Calculated results with some random noise added

Formula, System, Method, +2/+1 thermodynamic level below the CBM [eV]
β-Ga2O3, nearest-neighbor pair of titanium replacing a gallium atom and chlorine replacing an oxygen atom, approximate HSE06, 1.13